Machine-learning estimates, not calculations

ZrB2(10-11)/tetragonal HfO2(100) junction / surrogate r2SCAN+rVV10 (remark: this method failed a lab check: work of separation) / separation work: 1.8 J m⁻²
CaI2(0001)/rhombohedral BaTiO3(11-20) junction / surrogate r2SCAN+rVV10 / separation work: 0.3 J m⁻²
Ti4O5(101)/CaCd2P2(10-11) junction / surrogate r2SCAN+rVV10 (remark: this method failed a lab check: work of separation) / separation work: 1.8 J m⁻²
VN(100)/KMgF3(100) junction / surrogate r2SCAN+rVV10 (remark: this method failed a lab check: work of separation) / separation work: 1.2 J m⁻²
Tm(0001)/YB12(111) junction / surrogate r2SCAN+rVV10 / separation work: 4.8 J m⁻²
Pt(001) on MgSiN2(100) (β-NaFeO2 structure) / surrogate r2SCAN+rVV10 (remark: this method failed its lab check) / ideal work of separation (W_sep): 2.5 J m⁻²
HfB2(10-11)/B(10-11) junction / surrogate r2SCAN+rVV10 (remark: this method failed a lab check: work of separation) / separation work: 3.8 J m⁻²
NdHg(111)/Ni3N(0001) junction / surrogate r2SCAN+rVV10 / separation work: 3.3 J m⁻²
P6/mmm ScB2(10-11) on P63/mmc BaAgP(0001) / surrogate r2SCAN+rVV10 (remark: this method failed a lab check: work of separation) / separation work: 0.8 J m⁻²
YbHg(111)/tetragonal GeO2(101) junction / surrogate r2SCAN+rVV10 (remark: this method failed a lab check: work of separation) / separation work: 2.6 J m⁻²
TiSi2(111) [Fddd]/PdCoO2(0001) junction / surrogate r2SCAN+rVV10 / separation work: 4.8 J m⁻²
Pnma Ni2Si(001) on Fm-3m BaF2(110) / surrogate r2SCAN+rVV10 (remark: this method failed a lab check: work of separation) / separation work: 0.7 J m⁻²
SrSe(100)/Bi2GeTe4(0001) junction / surrogate r2SCAN+rVV10 / separation work: 0.3 J m⁻²
CoAl(110)/MgMoN2(0001) junction / surrogate r2SCAN+rVV10 (remark: this method failed a lab check: work of separation) / separation work: 2.1 J m⁻²
I4/mcm TiSb2(101) on P21/c LaTaO4(100) / surrogate r2SCAN+rVV10 (remark: this method failed a lab check: work of separation) / separation work: 0.9 J m⁻²
PtGe2(010)/AlAs(100) junction / surrogate r2SCAN+rVV10 (remark: this method failed a lab check: work of separation) / separation work: 1.6 J m⁻²